Machine-learning estimates for real and hypothetical materials (not first-principles results)

| Crystal | Symmetry | Method | Surface energy [J/m2] |
|---|---|---|---|
| La2CuScS5(101) surface | Pnma, No. 62 | ML-r²SCAN+rVV10 | 0.90 |